Estimates, from a fitted model

ML-estimated bulk modulus [GPa]:
ferric selenide = 34
Ca2GaReO6 = 180
P7O13 = 21
Tl2Si2S5 = 19
ZnSiSb2 = 59
MgW0.01Mo0.99O4 = 80
Al0.4Fe0.6O2H = 150
nitrogen pentachloride = 7.8